Machine-learning estimates, not calculations

{"formula": "zinc-blende CdTe", "sg": "F-43m", "case": "F on Te's site next to interstitial Mn", "xc": "ML-predicted HSE06 hybrid DFT", "remark": "shallow levels aren't counted", "transition level above valence band (0/-1) [eV]": 1.47}
{"formula": "gallium mononitride", "case": "pair made of a substitutional Mn impurity at the Ga site and a substitutional P impurity at the N site", "xc": "estimated HSE06 hybrid DFT", "binding energy (positive if they attract) (Mn_Ga(+1) + P_N(0) → Mn_Ga–P_N(+1)) [eV]": 0.81}